monoclinic Gd2Tl2Cr3O15 in P2_1/m | ML-GW (G₀W₀@r2SCAN) | predicted smallest valence-to-conduction band separation at the same k-point: 3.65 eV
monoclinic C9H7NS2 in P2_1/c | ML-HSE06 hybrid DFT | predicted smallest valence-to-conduction band separation at the same k-point: 3.53 eV
Ca3N2 in Ia-3 | ML-r2SCAN meta-GGA | predicted smallest valence-to-conduction band separation at the same k-point: 1.64 eV
rhombohedral Mg2GaTaO6 in R3 | ML-r2SCAN+rVV10 | predicted smallest valence-to-conduction band separation at the same k-point: 4.77 eV
Hg2Ni2TeF6 in Pnma | ML-r2SCAN+U | predicted smallest valence-to-conduction band separation at the same k-point: 2.16 eV
orthorhombic Rb3AsTeS3 in Pnma | ML-HSE06 hybrid DFT | predicted smallest valence-to-conduction band separation at the same k-point: 2.64 eV
monoclinic Ra2AuI3 in P2_1/m | ML-HSE06 hybrid DFT | predicted smallest valence-to-conduction band separation at the same k-point: 2.33 eV
cubic C18H38N4Y8 in P2_13 | ML-r2SCAN+rVV10 | predicted smallest valence-to-conduction band separation at the same k-point: 2.67 eV
monoclinic Sr2CS4 in P2/c | ML-r2SCAN meta-GGA | predicted smallest valence-to-conduction band separation at the same k-point: 2.78 eV
DyGa3O6 in R-3 | ML-HSE06 hybrid DFT (remark: 4f levels left out) | predicted smallest valence-to-conduction band separation at the same k-point: 4.96 eV
orthorhombic LaIn3N4 in Pbam | ML-r2SCAN meta-GGA | predicted smallest valence-to-conduction band separation at the same k-point: 0.55 eV
monoclinic NH4(HCl)7Cl in P2_1/c | ML-r2SCAN+rVV10 | predicted smallest valence-to-conduction band separation at the same k-point: 5.42 eV
orthorhombic YPdCoO5 in Pnma | ML-r2SCAN meta-GGA | predicted smallest valence-to-conduction band separation at the same k-point: 0.68 eV
monoclinic ordered Mg0.25Zn0.75S in Pm | ML-r2SCAN meta-GGA | predicted smallest valence-to-conduction band separation at the same k-point: 2.97 eV
monoclinic Ba2Mg4V2O11 in C2 | ML-HSE06 hybrid DFT | predicted smallest valence-to-conduction band separation at the same k-point: 4.52 eV
triclinic Ba2Co4Pd8S11O11 in P-1 | ML-r2SCAN+U | predicted smallest valence-to-conduction band separation at the same k-point: 0.63 eV